ZrNiCuGa (space group #216) was studied in ML-r²SCAN, where its colour CIELAB (L*) equals 71.5.